ML estimates for real and hypothetical materials (not calculations).

Al2O6SiSr in Cc by ML-DFT (r2SCAN) => estimated volume deformation potential of the minimum direct band gap -5.7 eV
Hf2NaO12P3 in R-3c by ML-DFT (r2SCAN) => estimated volume deformation potential of the minimum direct band gap -2.6 eV